ML estimates for real and hypothetical materials (not simulated directly):

ML-r²SCAN+rVV10 run on Ca₂O₇Sn₂Zn (C2/c) finished: bulk modulus = 141 GPa